A fitted model's guesses.

tetragonal CuBS2(110)/tetragonal CuInSe2(110) heterojunction by ML-r2SCAN+rVV10 with HSE06 band edges → E_v(CuBS2) - E_v(CuInSe2) -0.53 eV
hexagonal WS2(0001)/cubic Na2Se(111) heterojunction by ML-r2SCAN+rVV10 with HSE06 band edges → E_v(WS2) - E_v(Na2Se) -0.48 eV
monoclinic BaO2H2(001)/hexagonal YSF(0001) heterojunction by ML-r2SCAN+rVV10 with HSE06 band edges → E_v(BaO2H2) - E_v(YSF) -0.83 eV
hexagonal BN(0001)/trigonal SrMg2N2(0001) heterojunction, coincidence cell 2 by ML-r2SCAN+rVV10 with HSE06 band edges → E_v(BN) - E_v(SrMg2N2) -3.10 eV
cubic ZnTe(110)/tetragonal SnO2(110) heterojunction, coincidence cell 2 by ML-r2SCAN+rVV10 with HSE06 band edges → E_v(ZnTe) - E_v(SnO2) 2.79 eV
rhombohedral BaTiO3(11-20)/orthorhombic Zn2SnO4(010) [spinel (110)] heterojunction by ML-r2SCAN+rVV10 with HSE06 band edges → E_v(BaTiO3) - E_v(Zn2SnO4) -0.42 eV
P41212 SiO2(001) on Imm2 SrSi6N8(100) by ML-r2SCAN+rVV10 with HSE06 band edges → E_v(SiO2) - E_v(SrSi6N8) -2.24 eV
cubic Li2O(111)/monoclinic Lu2Si2O7(110) heterojunction by ML-r2SCAN+rVV10 with HSE06 band edges → E_v(Li2O) - E_v(Lu2Si2O7) 1.29 eV
F-43m ZnS(110) on Cmme Pb2OClF(001) by ML-r2SCAN+rVV10 with HSE06 band edges → E_v(ZnS) - E_v(Pb2OClF) 0.96 eV
cubic LiF(100)/cubic ZnSe(100) heterojunction, coincidence cell 2 by ML-r2SCAN+rVV10 with HSE06 band edges → E_v(LiF) - E_v(ZnSe) -5.00 eV
tetragonal AgAlSe2(101)/cubic GeTe(110) heterojunction by ML-r2SCAN+rVV10 with HSE06 band edges → E_v(AgAlSe2) - E_v(GeTe) -1.29 eV
orthorhombic CaCl2(010)/cubic Cu3TaSe4(100) heterojunction by ML-r2SCAN+rVV10 with HSE06 band edges → E_v(CaCl2) - E_v(Cu3TaSe4) -2.83 eV
R-3m CdCl2(0001) on R-3c IrF3(10-14) by ML-r2SCAN+rVV10 with HSE06 band edges → E_v(CdCl2) - E_v(IrF3) -2.73 eV
monoclinic HfZrO4(001) [ferroelectric hafnia (100)]/cubic MgS(100) heterojunction by ML-r2SCAN+rVV10 with HSE06 band edges → E_v(HfZrO4) - E_v(MgS) -1.92 eV
orthorhombic Sc2S3(001)/rhombohedral Bi2Te2S(0001) heterojunction by ML-r2SCAN+rVV10 with HSE06 band edges → E_v(Sc2S3) - E_v(Bi2Te2S) -0.23 eV
P63mc AlN(10-10) on F-43m TiNiSn(110), fit 2 by ML-r2SCAN+rVV10 with HSE06 band edges → E_v(AlN) - E_v(TiNiSn) -2.52 eV